At the ML-r2SCAN meta-GGA level, La5NiCu4 (space group P4/mmm) shows a bulk modulus under hydrostatic loading of 57 GPa.
According to ML-r2SCAN meta-GGA, Ir1 Pt1 Sc1 Si1 (space group F-43m) has a bulk modulus under hydrostatic loading of 190 GPa.
According to ML-r2SCAN meta-GGA, In2 Ni1 Sn6 (space group Cmmm) has a bulk modulus under hydrostatic loading of 56 GPa.
At the ML-r2SCAN meta-GGA level, Mg2 Sc1 Zn9 (space group P4/mmm) shows a bulk modulus under hydrostatic loading of 74 GPa.